# Surrogate-model predictions for known or invented materials (not first-principles results)

We ran ML-r2SCAN, quasi-harmonic to first order on germanium ditelluride (space group Pa-3, no. 205) and found that its mean linear thermal expansion coefficient at 300 K from r2SCAN is 18.4 10⁻⁶/K.
We ran ML-r2SCAN, quasi-harmonic to first order on SnNbO4 (space group I41md, no. 109) and found that its mean linear thermal expansion coefficient at 300 K from r2SCAN is 3.9 10⁻⁶/K.
We ran ML-DFT-r2SCAN on Ta3In3Sb2S9 (space group Fm-3m, no. 225) and found that its average linear thermal expansivity at T = 300 K is 14.8 10⁻⁶/K.
When Ca6ScS8 (space group Fm-3m, no. 225) is calculated with ML-r2SCAN+rVV10, quasi-harmonic to first order, the mean linear thermal expansion coefficient at 300 K from r2SCAN is 13.3 10⁻⁶/K.